Task: estimate the ML-r²SCAN+rVV10 result for an YF3(010)/B6P(01-12) junction (remark: this method failed a lab check).
Answer: ideal work of separation 0.88 J/m^2

Q: What does ML-r2SCAN meta-GGA give for a-In–Se–S (27 at.% In, 28 at.% Se and 45 at.% S) (remark: a learned potential made the glass)?
A: The dielectric constant κ (static) is 15.1.

Task: estimate the ML-r²SCAN with HSE06's shift result for a-AlTaYSrOx (Al:Ta:Y:Sr = 67:19:8:6) (remark: a learned potential made the glass; this method failed a lab check).
Answer: predicted Tauc band gap 5.19 eV

Task: estimate the ML-r²SCAN+rVV10 result for AuOAs [P-3, #147].
Answer: ΔH_f -0.50 eV/atom

Q: What does ML-r2SCAN meta-GGA give for the (101) surface of MgNb2N4 [Pnna] (from the bulk band edges)?
A: The IP is 5.17 eV.

Q: What does ML-r²SCAN+rVV10 give for Fm-3m Li3Sb(110) on P4/nmm ZrSiSe(001) (remark: this method failed a lab check)?
A: The ideal work of separation is 0.55 J/m^2.

Task: estimate the ML-r²SCAN+rVV10 result for Tl4Ru2Cl [R-3m, #166].
Answer: predicted band gap E_g 0.00 eV

Q: What does ML-r2SCAN meta-GGA give for TaRuSn [F-43m, #216]?
A: The average linear thermal expansivity at T = 300 K is 6.9 10⁻⁶/K.